Machine-learning estimates for possibly hypothetical materials (not calculations)

| Crystal | Symmetry | Theory | Coefficient α of the linear-in-k spin splitting in the conduction band [eV Å] |
|---|---|---|---|
| Sr2CaF6 | P21 | ML-r2SCAN with spin–orbit coupling | 0.0527 |
| K6CO4 | No. 137 | ML-r2SCAN with spin–orbit coupling | 0.0000 |
| SbPO3 | No. 14 | ML-r2SCAN with spin–orbit coupling | 0.0000 |
| ordered In0.5Al0.5Se0.5S0.5 | No. 156 | ML-r2SCAN with spin–orbit coupling | 0.1423 |
| C7H7N2NdO8 | P-1 | ML-r2SCAN with spin–orbit coupling | 0.0000 |
| LiH3F4 | R-3c | ML-r2SCAN with spin–orbit coupling | 0.0000 |
| CsAuBrCl2 | No. 12 | ML-r2SCAN with spin–orbit coupling | 0.0000 |
| SrGaFe4BiSe10 | No. 4 | ML-r2SCAN with spin–orbit coupling | 0.2332 |